| Formula | Symmetry | Functional | Remark | Estimated smallest direct gap including spin–orbit coupling (SOC) [eV] |
|---|---|---|---|---|
| Ba2Mg4N3Br3 | I-4, #82 | ML-r2SCAN+rVV10 | - | 2.67 |
| K2ThTe3 | C2/m | ML-r2SCAN+rVV10 | - | 2.12 |
| Si2O6I2F2 | P212121 | ML-r2SCAN+rVV10 | - | 3.05 |
| KBrO3 | R3 | ML-HSE06 | - | 5.54 |
| ordered Na0.5K0.5BiO2 | C2, #5 | ML-r2SCAN | - | 1.99 |
| Mg2CrV3S8 | R-3m, #166 | ML-r2SCAN+rVV10 | - | 0.51 |
| Sr12Si3GeBi6S2 | C2/m | ML-HSE06 | - | 0.71 |
| Mg2Cr2S5 | P2/m, #10 | ML-HSE06 | - | 2.19 |
| CeZrN3H | P3m1 | ML-HSE06 | - | 2.24 |
| RhTe6Br3 | R-3c, #167 | ML-HSE06 | - | 1.53 |
| TlBiI3F3 | C2, #5 | ML-r2SCAN+rVV10 | - | 1.42 |
| CaYSeBr3 | P-1, #2 | ML-r2SCAN+rVV10 | - | 3.17 |
| KBa2IO6 | P21/c, #14 | ML-HSE06 | - | 5.04 |
| Tl2Si2Se5 | C2/c, #15 | ML-r2SCAN+rVV10 | - | 2.06 |
| CUO2(HSeO3)(SeO3) | P21/c, #14 | ML-HSE06 | - | 3.94 |
| NaCuNb2Se4 | P-3m1, #164 | ML-HSE06 | - | 1.27 |
| K2Li2HfSe4 | C2/m | ML-HSE06 | - | 1.68 |
| MgHg2Se3 | Imm2, #44 | ML-HSE06 | - | 0.86 |
| Gd2HfCdBi6O15 | R3, #146 | ML-r2SCAN | - | 2.82 |
| CsSnP | P63mc, #186 | ML-r2SCAN+rVV10 | - | 0.93 |
| TlNaPrTaO5 | P-1, #2 | ML-HSE06 | 4f levels left out | 3.91 |
| La5Mg9ZrVN14 | P21, #4 | ML-r2SCAN | - | 2.12 |
| Ca2GaSbO6 | R3, #146 | ML-r2SCAN+rVV10 | - | 3.28 |
| PbSbO(AsO4) | P-1 | ML-HSE06 | - | 3.86 |